ML-GW (G0W0 from r2SCAN) gives the francium silver gold fluoride Fr2AgAuF6 (I4/mmm) a predicted band gap of 2.39 eV.
ML-hybrid DFT (HSE06) predicts that the barium titanium oxide BaTi7O9 (P4/mmm) has a predicted band gap of 0.00 eV.
ML-hybrid DFT (HSE06) gives Ca3Al2F12 (Ia-3d) a predicted band gap of 9.57 eV.
ML-hybrid DFT (HSE06) predicts that Cu2CdGeSe4 (R-3m) has a predicted band gap of 0.00 eV.
ML-hybrid DFT (HSE06) gives the cesium iron hydride Cs3FeH8 (R3m) a predicted band gap of 3.22 eV.
an ML model of an optimally tuned hybrid with spin-orbit coupling predicts that MgCd2Ni3Pt3S12 (P63/mmc) has a predicted band gap of 1.55 eV.
ML-hybrid DFT (HSE06) predicts that Hg6Ga2Te9 (P-4n2) has a predicted band gap of 0.67 eV.
ML-hybrid DFT (HSE06) predicts that the radium strontium aluminum oxide RaSrAl4O8 (Imm2) has a predicted band gap of 6.05 eV.
ML-G0W0 with spin-orbit coupling gives RbAg2VSe3S (C2) a predicted band gap of 1.59 eV.
ML-hybrid DFT (HSE06) gives the cobalt manganese selenide CoMn5Se12 (C2/m) a predicted band gap of 0.00 eV.
ML-hybrid DFT (HSE06) predicts that Hf2IrPtSbSe (Pmm2) has a predicted band gap of 0.56 eV.
ML-DD-r2SCANH with spin-orbit coupling predicts that the potassium gallium hydride KGaH4 (Pnma) has a predicted band gap of 8.34 eV.